Estimated by a model fitted to DFT

Ti5Si3(10-10)/TiGa3(001) by ML-r2SCAN+rVV10 => separation work 3.62 J/m^2
Pa(110)/Ni3P(110) by ML-r2SCAN+rVV10 => separation work 3.81 J/m^2
Cr3Si(110)/IrGe4(0001) by ML-r2SCAN+rVV10 => separation work 4.42 J/m^2
NiAl(110)/Co2MnSi(110) by ML-r2SCAN+rVV10 => separation work 4.29 J/m^2
Nb(111)/Sc5Ge3(0001) by ML-r2SCAN+rVV10 => separation work 3.69 J/m^2
WC(11-20)/Mo(110) by ML-r2SCAN+rVV10 => separation work 5.44 J/m^2
CaMg2Bi2(0001)/AgLaOS(102) by ML-r2SCAN+rVV10 => separation work 1.05 J/m^2
W2B(101)/BaH2(011) by ML-r2SCAN+rVV10 (remark: this method failed a lab check: work of separation) => separation work 1.88 J/m^2
ThS2(001)/K2UO4(001) by ML-r2SCAN+rVV10 => separation work 0.7 J/m^2
I4/m Hf5Te4(100) on Fm-3m KCl(110) by ML-r2SCAN+rVV10 (remark: this method failed a lab check: work of separation) => separation work 0.28 J/m^2
TiSi2(010) (Cmcm)/Mg2Sn(111) by ML-r2SCAN+rVV10 (remark: this method failed a lab check: work of separation) => separation work 1.51 J/m^2
P4/nmm Ba2OTe(001) on Fm-3m Rb2PtCl6(100) by ML-r2SCAN+rVV10 => separation work 0.27 J/m^2
LiF(100)/Ca4As2O(001) by ML-r2SCAN+rVV10 => separation work 0.44 J/m^2
I4/m Nb5Se4(110) on P4/mbm Nb3Si2(100) by ML-r2SCAN+rVV10 => separation work 2.8 J/m^2
Ta5B6(010)/Ga(001) by ML-r2SCAN+rVV10 => separation work 2.67 J/m^2
MoB(001)/hexagonal MoTe2(0001) by ML-r2SCAN+rVV10 (remark: this method failed a lab check: work of separation) => separation work 1.06 J/m^2
In2O3(100)/ScAlCO(01-12) by ML-r2SCAN+rVV10 => separation work 1.75 J/m^2
I4/mcm W5Si3(100) on I41/amd Zr9S2(001) by ML-r2SCAN+rVV10 => separation work 4.19 J/m^2
SrHg(100)/SrGa4(112) by ML-r2SCAN+rVV10 => separation work 1.31 J/m^2
Fd-3m LiGa(110) on Fm-3m ThSe(100) by ML-r2SCAN+rVV10 => separation work 1.16 J/m^2
Im-3m V(110) on Pmn21 Cu2ZnSiS4(010) by ML-r2SCAN+rVV10 (remark: this method failed a lab check: work of separation) => separation work 2 J/m^2
Fm-3m Ac(111) on Fm-3m Rb2PtCl6(110) by ML-r2SCAN+rVV10 (remark: this method failed a lab check: work of separation) => separation work 2.34 J/m^2
LaMg2(110)/GdTaO4(010) by ML-r2SCAN+rVV10 (remark: this method failed a lab check: work of separation) => separation work 1.38 J/m^2
V(100)/NbRu(101) by ML-r2SCAN+rVV10 => separation work 4.53 J/m^2